These calculated values have been blurred a little, so none is exact.

Approximate r2SCAN meta-GGA transition level above valence band (-2/-4) for a phosphorus–carbon defect pair (P_Si–C_N) in β-Si₃N₄ (remark: some electrons of C_N–P_Si(-4) may be the host's own; C_N–P_Si(-4) may not be converged): about 4.89 eV.
Going by approximate HSE06 + SOC, the electron barrier from the first layer into the second for an In₀.₃₁₂₅Al₀.₀₆₂₅Ga₀.₆₂₅As/Al₀.₅₆₂₅Ga₀.₄₃₇₅As₀.₃₇₅P₀.₆₂₅ heterostructure, coherently strained to (001)-oriented GaAs should be about 0.35 eV.
[approximate r2SCAN meta-GGA] The energy relative to the main interface site (in place of Si, in the first atomic layer of Si) for the Si₀.₇₅Ge₀.₂₅/Si(001) heterojunction with Al on an interfacial Ge or Si site (areal density 1.69 × 10¹⁴ cm⁻²) (remark: the alloy is an ordered stand-in) is 0.16 eV.
For the top of the highest hop in which the guest moves for N migration by the vacancy mechanism in BeO (P63mc, wurtzite, on O's site, paired with a vacancy of O, charge -1) (remark: At the highest saddle the closed shell isn't the lowest electronic state), the approximate r2SCAN meta-GGA value is about 5.25 eV.
For reference, the approximate r2SCAN meta-GGA segregation energy (from the interior of Ge) for thallium occupying the germanium site at the interface of GaAs grown on (001)-oriented germanium (areal density 0.78 × 10¹⁴ cm⁻²) is -0.62 eV.
We report the approximate r2SCAN meta-GGA binding energy (positive if they attract) (Be_Al(0) + Ti_Al(+1) → Be_Al–Ti_Al(+1)) for a titanium–beryllium defect pair (Ti_Al–Be_Al) in wurtzite AlN as about 0.3 eV.
Modelling As in place of Ge or Si at the interface of Si0.75Ge0.25 on Si(001) (1.69×10¹⁴ per cm²) (remark: the alloy is an ordered stand-in) with approximate HSE06 hybrid DFT, one finds that the segregation energy (from the interior of Si) is about 0.0 eV.
Approximate r2SCAN meta-GGA | a Σ27(115) grain boundary in Cu with its tight atom taken out, in a 3-fold cell | segregation energy per defect | -0.15 eV
Modelling a vacancy–hafnium defect pair (Vac_O–Hf_Al) in sapphire (Al₂O₃) with approximate PBE0, one finds that the transition level above valence band (+3/+2) is about 3.3 eV.
With the approximate HSE06 hybrid DFT functional, the migration barrier (in all three dimensions) for interstitial gold (Auᵢ) diffusion in ordered zinc-blende SiGe (q = +1) works out to about 0.38 eV.
Entry for a Σ9(221) grain boundary in Rh with C in hole 1: approximate r2SCAN meta-GGA segregation energy per defect = about -0.2 eV.
[approximate HSE06 hybrid DFT] The segregation energy (from the interior of Si) for the Si₀.₇₅Ge₀.₂₅/Si(110) heterojunction with As on an interfacial Ge or Si site (areal density 1.19 × 10¹⁴ cm⁻²) (remark: the alloy is an ordered stand-in) is about -0.12 eV.
Within approximate r2SCAN meta-GGA, the segregation energy (from the interior of GaN) for scandium sitting on aluminum or gallium sites where the Al₀.₂₅Ga₀.₇₅N layer meets the underlying GaN(0001) (areal density 0.95 × 10¹⁴ cm⁻²) comes to about -0.04 eV.
Method: approximate HSE06 hybrid DFT; property: metastable transition level above valence band (+2/+1); structure: a nitrogen-for-oxygen substitution in bixbyite In₂O₃ (Ia-3); value: about 1.38 eV.
With exchange and correlation described by approximate HSE06 + SOC, the hole barrier from the first layer into the second for an indium phosphide/In₀.₅Al₀.₅As₀.₅P₀.₅ heterostructure, coherently strained to (001)-oriented GaP₀.₅₆₂₅Sb₀.₄₃₇₅ is about -0.1 eV.
We report the approximate r2SCAN meta-GGA solute-vacancy binding energy (positive if they attract) for migration of the Zn_W–Vac_W pair in bcc W as about 0.24 eV.
Note that the approximate HSE06 + SOC segregation energy from the bulk for P for Ge in the film (site 3, with 1 Ti and 3 Si as neighbours) at a contact of amorphous Ti0.50(Si,Ge)0.50 on Si0.5Ge0.5, sample 7 is about -1.3 eV.
The transition level above valence band (-1/-2) obtained with approximate HSE06 hybrid DFT for a zinc–magnesium defect pair (Zn_Ga–Mg_Ga) in beta-Ga₂O₃ is about 1.49 eV.
